Surrogate-model predictions

{"compound": "HfO2", "space_group": "P21/c", "system": "interstitial N atom with charge +3, monoclinic", "method": "ML-predicted r2SCAN", "energy barrier for diffusion (excluding formation) [eV]": 1.93}